Surrogate-model predictions

Within surrogate HSE06, a complex of a single Te interstitial and one F atom in an interstitial position at nearest-neighbour separation in zinc-blende CdTe (remark: shallow levels aren't counted) is found to have a transition level above valence band (+1/0) of 0.44 eV.

Within ML-estimated HSE06, a complex of a Ba atom occupying a Hf site and a Zn_Hf substitution in HfZrO4 (space group Pc) (an ordered alloy) (remark: shallow levels aren't counted) is found to have an energy of the +1/0 transition above the valence band top of 0.69 eV.

Within surrogate HSE06, Se at a site normally held by Si adjacent to one B atom in place of a host Si atom in zinc-blende SiGe (an ordered alloy) (remark: shallow levels aren't counted) is found to have a 0/-1 thermodynamic level (from VBM) of 0.99 eV.

Be in place of one In atom next to Be replacing an In atom in bixbyite In2O3 was studied in ML-predicted HSE06 (remark: shallow levels aren't counted), where its -1/-2 ionization level above the VBM equals 1.81 eV.